# Approximate values from a learned model for possibly hypothetical materials (not first-principles results)

We ran ML-HSE06 + SOC on the In0.625Ga0.375As–In0.3125Al0.6875As0.4375P0.5625 heterointerface on In0.375Al0.625As(001) (remark: this method failed a lab check) and found that its conduction-band edge of In0.3125Al0.6875As0.4375P0.5625 above that of In0.625Ga0.375As is 0.69 eV.